| crystal | symmetry | system | functional | result |
|---|---|---|---|---|
| CuBiS2 | C2/m | - | ML-r2SCAN+rVV10 | mean κ_lat at room temperature with no phonon–isotope scattering (r2SCAN phonon BTE) 1.93 W m⁻¹ K⁻¹ |
| Ba2GaTaO6 | #166 | absolute temperature 300 K | ML-r²SCAN | lattice thermal conductivity without isotope scattering 3.9 W m⁻¹ K⁻¹ |
| Ag3NbTe2Se2 | #35 | absolute temperature 300 K | ML-r2SCAN+rVV10 | lattice thermal conductivity without isotope scattering 1.98 W m⁻¹ K⁻¹ |
| KLi2Ba4Fe2H15 | P-3m1 | temperature: 300 | ML-r²SCAN | mean κ_lat at room temperature with no phonon–isotope scattering (r2SCAN phonon BTE) 4.6 W m⁻¹ K⁻¹ |
| ZnSiN2 (zinc silicon nitride) | #33 | absolute temperature 300 K | ML-r²SCAN | lattice thermal conductivity without isotope scattering 56 W m⁻¹ K⁻¹ |
| Cu3MoO7 | #19 | absolute temperature 300 K | ML-r2SCAN+U | lattice thermal conductivity without isotope scattering 2.48 W m⁻¹ K⁻¹ |
| NaLa6CuSn2Se14 | #173 | absolute temperature 300 K | ML-r²SCAN | lattice thermal conductivity without isotope scattering 0.80 W m⁻¹ K⁻¹ |
| alpha-NaFeO2-type potassium bismuth disulfide | - | - | ML-r²SCAN | mean κ_lat at room temperature with no phonon–isotope scattering (r2SCAN phonon BTE) 1.85 W m⁻¹ K⁻¹ |